Machine-learning estimates, not calculations

Q: What does ML-predicted HSE06 give for the Sb_Zr substitutional defect paired with Fe on the Hf sublattice at nearest-neighbour distance in Hf0.5Zr0.5O2 in hafnia's polar orthorhombic form, with Hf and Zr in alternate (001) planes?
A: The binding energy of the pair in charge state -3 is -0.03 eV.

Q: What does ML-estimated HSE06 give for an interstitial Cu atom directly beside one Ta atom in place of a host Al atom in corundum (Al2O3)?
A: The association energy for Ta_Al(0) + Cu_i(+1) → Ta_Al–Cu_i(+1) is 0.97 eV.

Task: estimate the estimated HSE06 result for interstitial S atoms with charge 0 in LaAlO3 (rhombohedral).
Answer: migration enthalpy 1.22 eV

Task: estimate the ML-predicted HSE06 result for a complex of N replacing a Si atom and a S_C substitution in 4H-SiC (remark: shallow levels aren't counted).
Answer: ε(0/-1) referenced to the valence band edge 2.89 eV

Q: What does ML-predicted HSE06 give for substitutional Si on the O site directly beside substitutional Mo on the Hf site in ferroelectric orthorhombic HfO2?
A: The binding energy of the complex formed via Mo_Hf(+1) + Si_O(+1) → Mo_Hf–Si_O(+2) is 1.66 eV.

Task: estimate the estimated HSE06 result for the nearest-neighbour pair of the N_S substitutional defect and Lu occupying one Mo site in bulk 2H-MoS2 (remark: shallow levels aren't counted).
Answer: depth of the -1/-2 level below the CBM 0.6 eV

Q: What does ML-HSE06 give for a Fe atom at an interstitial site beside a vacancy on the Ga site in zinc-blende GaP?
A: The Fermi-level-dependent binding energy at mid-gap is 2.11 eV.

Task: estimate the estimated r2SCAN result for Co_int in charge state +2 in cuprite Cu2O.
Answer: hopping barrier for long-range diffusion 0.58 eV